triclinic C₁₂H₁₂Br₂CrN₂S₂ (P-1, no. 2) | ML-r2SCAN and r2SCAN+rVV10 | static dielectric constant: 4.51
triclinic Li₂TeO₃ (P-1, no. 2) | ML-r2SCAN and HSE06 | static dielectric constant: 6.6
olivine Lu₂ZnS₄ | ML-r²SCAN | static dielectric constant: 12.8
hexagonal Li₃V(SO₄)₃ (P-62m, no. 189) | ML-r2SCANh | static dielectric constant: 7.0
orthorhombic MgZn₂Be₂Te₅ (P222₁, no. 17) | ML-r2SCAN and r2SCAN+rVV10 | static dielectric constant: 9.0
tetragonal HgZnSe₂ (P-4m2, no. 115) | ML-r2SCAN and r2SCAN+rVV10 | static dielectric constant: 16.4
Sr3Sb2As (P-62m) | ML-r2SCAN and r2SCAN+rVV10 | static dielectric constant: 12.6
LiZn2BO4 (P23) | ML-r²SCAN | static dielectric constant: 7.6
orthorhombic MnUSe₃ (Cmcm, no. 63) | ML-HSEsol | static dielectric constant: 23.2
rhombohedral CaCdFeTaO₆ (R3, no. 146) | ML-r2SCAN+U and HSE06 | static dielectric constant: 30.0
monoclinic Li₃NpV₂S₆ (C2/m, no. 12) | ML-r2SCANh | static dielectric constant: 17.8
orthorhombic BaYAgSe₃ (Cmcm, no. 63) | ML-r2SCAN and PBEsol+U | static dielectric constant: 16.3
Sr3(BO3)2 (R-3c) | ML-r²SCAN | static dielectric constant: 9.7
orthorhombic AgVSe₂ (Pbcm, no. 57) | ML-r2SCANh | static dielectric constant: 16.7
monoclinic Mg₃Zn₂HgS₆ (P2₁/c, no. 14) | ML-r2SCAN+rVV10 | static dielectric constant: 9.0
monoclinic La₂HfO₅ (P2₁/c, no. 14) | ML-r²SCAN | static dielectric constant: 25.0
monoclinic Sn₄O(AsO₄)₂ (P2₁/c, no. 14) | ML-r²SCAN | static dielectric constant: 11.0
monoclinic Ag₂MgGeO₄ (P2/m, no. 10) | ML-r²SCAN | static dielectric constant: 9.9
Ca3O4 (R3) | ML-r2SCAN+rVV10 | static dielectric constant: 11.0
Am3AuO6 (P-1) | ML-HSE | static dielectric constant: 16.6
triclinic MgSc₄ZnSe₈ (P1, no. 1) | ML-r2SCAN and r2SCAN+rVV10 | static dielectric constant: 16.3
cubic InGa₃P₄ (P-43m, no. 215) | ML-r2SCANh | static dielectric constant: 11.2
orthorhombic Ca₂ScAlS₅ (Cmc2₁, no. 36) | ML-r2SCAN and r2SCAN+rVV10 | static dielectric constant: 14.7
monoclinic Na₅Co₂O₅ (C2/c, no. 15) | ML-r²SCAN | static dielectric constant: 8.9
CdCu2SnAs12S16 (C2/m) | ML-r2SCANh | static dielectric constant: 14.9
BaSrCa2As2O (I4mm) | ML-r2SCAN and r2SCAN+rVV10 | static dielectric constant: 19.0
rhombohedral NaAl₃O₄(OH)₂ (R3m, no. 160) | ML-r²SCAN | static dielectric constant: 9.0
orthorhombic Mg₁₀MnNiPtO₁₄ (Imma, no. 74) | ML-r²SCAN | static dielectric constant: 10.6
monoclinic C₈H₇ClN₂ (C2/c, no. 15) | ML-r2SCAN and r2SCAN+rVV10 | static dielectric constant: 3.94
monoclinic Ni₂VSbO₆ (P2₁/c, no. 14) | ML-r2SCAN+U and HSE06 | static dielectric constant: 15.3
monoclinic C₁₃H₉N₃O₆S₄ (C2/c, no. 15) | ML-r²SCAN | static dielectric constant: 5.19
tetragonal AgAlS₂ (P-4m2, no. 115) | ML-r2SCAN and r2SCAN+rVV10 | static dielectric constant: 7.5